Predictions of a model fitted to DFT for real and hypothetical materials.

amorphous Ge68Sr18Al14 oxide by ML-HSE (remark: a learned potential made the glass) → predicted bandgap energy with band tails included 4.67 eV
amorphous As25Si7Se53Te15 by ML-r2SCAN+D3 (remark: a learned potential made the glass) → predicted electronic band gap ignoring tail states 1.55 eV